| formula | space group | functional | estimated band gap [eV] |
|---|---|---|---|
| TlCr2RhO8 | P-3m1 | ML-hybrid DFT (HSE06) | 2.33 |
| Be₅Bi₂Te₄ | C222₁, No. 20 | ML-hybrid DFT (HSE06) | 1.14 |
| YbRhZn | P6₃/mmc, No. 194 | ML-hybrid DFT (HSE06) | 0.00 |
| Eu₂HfTi₂PtSe₂O₉ | P1, No. 1 | ML-hybrid DFT (HSE06) | 0.39 |
| Cs₁₄K₇Rb₉Bi₁₀ | R3̄, No. 148 | ML-GW (G0W0@r²SCAN) | 1.06 |
| Mg3CoS4 | R-3m | ML-hybrid DFT (HSE06) | 2.79 |
| Ba2SrH6 | P-3m1 | ML-hybrid DFT (HSE06) | 2.99 |
| Pd₄Cu | R3̄m, No. 166 | ML-hybrid DFT (HSE06) | 0.00 |
| Ba₃Cu₂In₂F₁₆ | P2₁, No. 4 | ML-hybrid DFT (HSE06) | 4.96 |
| dithallium tritelluride (Tl₂Te₃) | Cc, No. 9 | ML-G0W0 with spin-orbit coupling | 0.71 |
| RuSiGeSn | P6₃cm, No. 185 | ML-G0W0 with spin-orbit coupling | 0.33 |
| Pb₂CuPuS₅ | Cmc2₁, No. 36 | ML-hybrid DFT (HSE06) | 0.55 |